Read every value below as a machine-learned estimate of what the stated method would give, not as a calculation or measurement. Some random noise has been added.

The ML-r2SCAN result for the interfacial work of separation (both surfaces relaxed, impurity retained by the one that binds it more strongly) of Cr(110) in contact with Ti-ended Ti5Si3(0001) (Mn5Si3 structure) across an interface containing S at 3/4 monolayer coverage (remark: not checked against measurements) is about 2.5 J/m².
The entry for SiGe with one Fe atom in an interstitial position sitting right next to Sr at a site normally held by Si records the ML-HSE06 binding energy (cost of moving the two defects far apart, all species neutral) as about 1.82 eV.
Applied to Zn on a host lattice site where LaGe meets Si(110) (remark: an idealized interface), ML-r2SCAN gives the dopant segregation energy as about -2.1 eV.
In ML-HSE06, the trap binding energy (last interstitial only, all species neutral, positive if trapped) associated with the defect in Si made by adding one Cr atom in an interstitial position to a vacant site bordered by four As in substitutional positions is 1.3 eV.
Next is an extra Sc atom on the monolayer immediately neighbouring an adsorbed vanadium atom in monolayer MoS2 (remark: all defects neutral), where ML-HSE06 puts the defect-defect binding energy at 1.18 eV.
